Machine-learning estimates, not calculations

formula & functional & remark & work of separation [J/m²] \\
\hline
Sr₂Sn(001) [Pnma]/NaInSe₂(101̄4) [R3̄m] & ML-estimated r²SCAN+rVV10 & - & 0.9 \\
HfTe₅(021) [Cmcm]/ZrTe(101̄1) [P6̄m2] & ML-estimated r²SCAN+rVV10 & - & 1.5 \\
Fm-3m HfN(100) on I41/amd WB(112) & ML-estimated r²SCAN+rVV10 & - & 3.6 \\
Tc(0001) [P6₃/mmc]/CdAs₂(110) [I4₁22] & ML-estimated r²SCAN+rVV10 & this method failed a lab check: work of separation & 2.5 \\
Os(101̄1) [P6₃/mmc]/K₂SiF₆(111) [Fm3̄m] & ML-estimated r²SCAN+rVV10 & this method failed a lab check: work of separation & 0.4 \\
Fe(110) on a CoSi₂(111) (fluorite type) substrate & ML-estimated r²SCAN+rVV10 & this method has passed no lab check, and failed one on pairs that react & 3.8 \\
AgAlS₂(103) [I4̄2d]/CuCrO₂(112̄0) [R3̄m] & ML-estimated r²SCAN+rVV10 & - & 1.8 \\
P-3m1 ZrSe2(0001) on C2/c LuNbO4(110) & ML-estimated r²SCAN+rVV10 & - & 0.5 \\
Ce(111) on a HfO₂(111) (baddeleyite structure) substrate & ML-estimated r²SCAN+rVV10 & this method failed a lab check: a work of adhesion's change between two substrates & 1.9 \\
PtSi(101) [Pnma]/MoC(101̄1) [P6̄m2] & ML-estimated r²SCAN+rVV10 & - & 3.2 \\
Ir₃Si₄(100) [Pnma]/Mo₂B(101) [I4/mcm] & ML-estimated r²SCAN+rVV10 & - & 4.8 \\
P63/mmc PtSn(10-10) on Fm-3m HoTe(100) & ML-estimated r²SCAN+rVV10 & - & 1.5 \\
NbPd₃(001) [I4/mmm]/Mg(0001) [P6₃/mmc] & ML-estimated r²SCAN+rVV10 & - & 3 \\
GdInO₃(101̄0) [P6₃cm]/ScPtSb(100) [F4̄3m] & ML-estimated r²SCAN+rVV10 & - & 1.9 \\
Pa(110) [I4/mmm]/ScRh₃(111) [Pm3̄m] & ML-estimated r²SCAN+rVV10 & - & 5 \\
Co(101̄1) [P6₃/mmc]/BaF₂(110) [Fm3̄m] & ML-estimated r²SCAN+rVV10 & this method failed a lab check: work of separation & 0.6 \\